Estimates, from a fitted model

# ML-estimated atomic volume [Å³]; ML-estimated thermal conductivity [W/mK]; ML-estimated melting point [K]
BiBr2 | 33.6, 0.73, 588
triclinic SmCuW1.96V0.04O8 (space group P-1) | 12.99, 2.05, 1466
monoclinic Sm2(SiN2)3 (space group C2/m) | 12.52, 5.8, 2045
Sr3CaAu8F32 | 16.08, 0.98, 644
Ba8Se | 60.7, 1.39, 975
Ag3As2N3O9F6 | 13.40, 0.71, 436
Ba3As6N8O6 | 15.66, 3.74, 1186
CdSb6Se8I4 | 30.3, 0.56, 776
DySiPd3 | 16.49, 11.9, 1608
CeInPt2 | 21.2, 15.9, 1710
SmB7O18F | 13.35, 3.76, 777
CeMn2 | 18.20, 5.5, 1245
Ba6Ru2N6O | 21.2, 1.43, 1356
Sr2Ca2TaBiO | 26.3, 0.89, 1511
Hf2TlS3 | 21.4, 7.5, 1762
BiH12C4NO | 9.99, 1.60, 416